F-43m ZnS(110) on I-42d AgInS2(101) by ML-r2SCAN+rVV10 with HSE06 band edges → band offset VBM(ZnS) − VBM(AgInS<sub>2</sub>) -0.5 eV
OsPTe (P2<sub>1</sub>/c) by ML-r2SCAN+rVV10 → incompressibility 167 GPa